YbPd<sub>2</sub>Al<sub>3</sub> (20-21) (space group P6/mmm, No. 191) was studied in ML-r²SCAN, where its vacuum work function equals 4.00 eV. F-43m AlP(110) on R-3m RbErO2(10-14) was studied in ML-r2SCAN+rVV10 (remark: this method failed a lab check), where its work of separation (WoS) equals 0.99 J/m^2. Within ML-r2SCAN+rVV10 with HSE06 band edges, Fm-3m NaCl (100) on top of P6<sub>3</sub>mc GaN (10-10) is found to have an E<sub>v</sub>(NaCl) - E<sub>v</sub>(GaN) of -2.38 eV. Within ML-r²SCAN, the (131) surface of PPt5 (space group Cmmm) is found to have a vacuum work function of 5.44 eV. Within ML-r²SCAN, amorphous Y<sub>28.7</sub>Ge<sub>11.7</sub>O<sub>45.9</sub>N<sub>13.7</sub> (remark: a learned potential made the glass) is found to have a ΔE<sub>f</sub> of -2.76 eV/atom. Within ML-r²SCAN, Au5Sn on α-Ga2O3(0001) is found to have a γ<sub>int</sub> of 0.79 J/m^2. Within ML-DD-RSH-CAM, V on Sc's site in Sc2W3O12 (space group Pbcn) (remark: further charges may be stable) is found to have a (0/-) level relative to the valence band maximum of 5.66 eV. Within ML-r²SCAN, Ca<sub>2</sub>Mg<sub>42</sub>Zn<sub>3</sub>Ga<sub>2</sub>Sb<sub>7</sub> (space group C2/m, No. 12) is found to have a ρ(300 K) of 32.6 micro-ohm cm.